Estimates for ideal, clean interfaces

monoclinic BiSe2(100)/tetragonal Cu2HgSiTe4(110) / ML-estimated r2SCAN+rVV10 / work of separation (WoS) 0.64 J/m2
rhombohedral LaCuO3(01-12)/perovskite CaSnO3(001) / ML-estimated r2SCAN+rVV10 (remark: this method failed a lab check: work of separation) / work of separation (WoS) 1.9 J/m2
CsCl-type ThTe(110)/mullite-type Bi2Al4O9(010) / ML-estimated r2SCAN+rVV10 (remark: this method failed a lab check: work of separation) / work of separation (WoS) 1.4 J/m2
Fd-3m YNi2(111) on R-3m MgAl2Se4(0001) / ML-estimated r2SCAN+rVV10 (remark: this method failed a lab check: work of separation) / work of separation (WoS) 1.16 J/m2
monoclinic BaBiO3(10-1)/orthorhombic PtO2(010) / ML-estimated r2SCAN+rVV10 / work of separation (WoS) 1.89 J/m2
orthorhombic TiGe2(111)/orthorhombic RuAs2(010) / ML-estimated r2SCAN+rVV10 (remark: this method failed a lab check: work of separation) / work of separation (WoS) 1.67 J/m2
Pt3Sn(111) deposited on TaN-terminated Ta2N(11−21) / ML-estimated r2SCAN+rVV10 (remark: this method has passed no lab check, and failed one on pairs that react) / interfacial cleavage energy 3.94 J/m2
B2 ErMg(110)/tetragonal WB(001) / ML-estimated r2SCAN+rVV10 / work of separation (WoS) 3.47 J/m2
Pt(111) deposited on CeO2(110) / ML-estimated r2SCAN+rVV10 (remark: this method failed a lab check: a work of adhesion's change between two substrates) / interfacial cleavage energy 1.27 J/m2
Fm-3m SrF2(110) on P21/m HfS3(001) / ML-estimated r2SCAN+rVV10 / work of separation (WoS) 0.26 J/m2
WC-type MoP(0001)/orthorhombic Hf3AlN(001) / ML-estimated r2SCAN+rVV10 / work of separation (WoS) 4.7 J/m2
cubic Ca3SnO(100)/orthorhombic SrSi6N8(100) / ML-estimated r2SCAN+rVV10 / work of separation (WoS) 2.31 J/m2
cubic La(111)/fcc Pt(100) / ML-estimated r2SCAN+rVV10 / work of separation (WoS) 4.85 J/m2
Pnnm Zr2Se(010) on I41/amd CaCrO4(100) / ML-estimated r2SCAN+rVV10 (remark: this method failed a lab check: work of separation) / work of separation (WoS) 2.89 J/m2
hexagonal Hf5Si3(10-11)/tetragonal MnF2(110) / ML-estimated r2SCAN+rVV10 (remark: this method failed a lab check: work of separation) / work of separation (WoS) 2.26 J/m2
P-6m2 TaN(11-20) on P6/mmm CoSn(10-10) / ML-estimated r2SCAN+rVV10 / work of separation (WoS) 3.32 J/m2